ML-r²SCAN+rVV10 with HSE06 band edges gives hexagonal Nb$_3$Se$_4$(10$\bar{1}$0) on top of cubic CdSe(100) (remark: this method failed a lab check) a Schottky barrier Φ$_n$ of -0.06 eV.

ML-r²SCAN+rVV10 with HSE06 band edges predicts that Pm-3m NbIr3(111) on R3m GeTe(11-20) (remark: this method failed a lab check) has a Schottky barrier Φ$_n$ of 0.50 eV.

ML-r²SCAN+rVV10 with HSE06 band edges predicts that cubic YRh$_2$(111) on top of cubic ZnSe(110) (remark: this method failed a lab check) has a Schottky barrier Φ$_n$ of 0.71 eV.

ML-r²SCAN+rVV10 with HSE06 band edges predicts that P63/mmc AuSn(0001) on Pmn21 Cu3AsS4(010) (remark: this method failed a lab check) has a Schottky barrier Φ$_n$ of 0.41 eV.

ML-r²SCAN+rVV10 with HSE06 band edges gives cubic Ag(110) on top of orthorhombic SrBi$_2$Ta$_2$O$_9$(110) (remark: this method failed a lab check) a Schottky barrier Φ$_n$ of 0.42 eV.

ML-r²SCAN+rVV10 with HSE06 band edges predicts that orthorhombic Cu$_3$Al(001) on top of rhombohedral Al$_6$Ge$_5$(11$\bar{2}$0) (remark: this method failed a lab check) has a Schottky barrier Φ$_n$ of 0.61 eV.

ML-r²SCAN+rVV10 with HSE06 band edges gives Pm-3m SrTl(100) on Pnma ScAlO3(110) (remark: this method failed a lab check) a Schottky barrier Φ$_n$ of 2.11 eV.

ML-r²SCAN+rVV10 with HSE06 band edges predicts that tetragonal WSi$_2$(001) on top of Mn$_4$Bi$_2$O(001) (I4/mmm) (remark: this method failed a lab check) has a Schottky barrier Φ$_n$ of 0.42 eV.